Learned estimates of DFT results for possibly hypothetical materials.

According to ML-r2SCAN+rVV10, amorphous As33Al7Te60 (remark: a learned potential made the glass) has an E of 20 GPa.

At the ML-r2SCAN+rVV10 level, amorphous SiO2–In2O3 (88.9 mol% SiO2, 11.1 mol% In2O3) (remark: a learned potential made the glass) shows an E of 66 GPa.

According to ML-r²SCAN, Ta62Ni26Nb12 glass (at.%) (remark: a learned potential made the glass; the modulus is about 15% above a fully relaxed glass's) has an E of 138 GPa.

According to ML-r2SCAN+rVV10, amorphous Ga2O3–ZnO–In2O3–Al2O3 (28.7 mol% Ga2O3, 45 mol% ZnO, 13.2 mol% In2O3, 13.2 mol% Al2O3) (remark: a learned potential made the glass) has an E of 107 GPa.

At the ML-r²SCAN level, Ca74Zr14Co12 glass (at.%) (remark: a learned potential made the glass; the modulus is about 15% above a fully relaxed glass's) shows an E of 21 GPa.

According to ML-r²SCAN, Ti57In43 glass (at.%) (remark: a learned potential made the glass; the modulus is about 15% above a fully relaxed glass's) has an E of 78 GPa.

According to ML-r2SCAN+rVV10, amorphous Hf48Sn42Zn10 oxide (remark: a learned potential made the glass) has an E of 135 GPa.

At the ML-r2SCAN+rVV10 level, amorphous Ti47La31Bi15Pb7 oxide (remark: a learned potential made the glass) shows an E of 82 GPa.